Estimates, from a fitted model

Each compound, then its ML-estimated volume per atom [Å³ per atom]
UH7CCl4F5 | 14.46